Estimates, from a fitted model

# ML-estimated fundamental gap [eV]; ML-estimated incompressibility [GPa]; ML-estimated coefficient of thermal conductivity [W/(m K)]; ML-estimated volume per atom [Å³]
K3Cr17HgSe4S24, 1.02 65 1.72 18.89
Mo₃K₂Se₃O₁₆, 3.10 34.2 1.62 15.12
MoK₆Se₃S₂, 1.72 18.3 1.07 31.8
B6P0.95As0.05, 3.34 180 63 8.79
MgSrGeSe₄, 2.41 35.4 1.04 27.0
Co₂Sr₉O₁₂, 1.78 111 2.24 15.04
As₀.₂P₀.₈, 0.28 29.9 11.0 20.0
TiAg₃LiTe₄ (P4̄3m), 1.36 28.0 0.85 28.4
KNi2BBr2O3, 3.49 30.5 2.92 18.98
AlCsS₂, 4.70 21.5 1.49 29.9
Fe₂MgBa₂O₆, 2.38 104 3.25 14.80
OsBiInO₆, 1.05 138 3.54 13.09
MgBaGeSe₄, 2.48 30.2 0.95 28.8
Ba₁.₉₉Ca₀.₀₁NiWO₆ (I4/m), 3.22 145 3.45 13.12
Mn₂NbTlO₇, 1.75 122 1.62 12.02
CuLi₂SbS₃, 1.71 33.7 0.85 19.52
W₀.₈₅Re₀.₁₅Se₂, 1.32 52 13.6 20.3
CdTi₂P₂S₁₀, 1.70 28.1 1.40 22.4
NbY₄CsSi₄O₁₇, 4.35 110 2.09 13.86
BeCa₂As₂ (Cm), 1.50 55 2.79 22.1
Y₃Cs₄Te₂Br₂₁, 2.95 10.9 0.313 36.8
CrBi₂S₆, 0.69 39.1 1.28 22.0
MoMgCa₂O₆, 2.75 140 3.31 11.52
Na3NdFe2Bi2O9, 2.08 80 1.84 14.09
CoAlNd₃Te₇, 0.56 43.6 0.78 29.4
CdP2Se2S4 (C2/m), 2.39 19.0 1.71 24.4
Nb₀.₉₆Gd₀.₀₄O₂, 0.67 214 2.59 11.83
Ba₃Er₂P₄O₁₆ (Pbcn), 6.83 77 1.61 14.10
AgAl₃Te₅, 2.30 38.3 1.43 30.3
BeP2 (P21/c), 1.54 83 31.9 16.07
Yb₀.₉₆Pd₀.₀₄V₂YS₈, 1.28 57 1.80 21.9
MgCs₂Si₃S₈ (P2₁2₁2₁), 4.12 19.7 0.87 26.8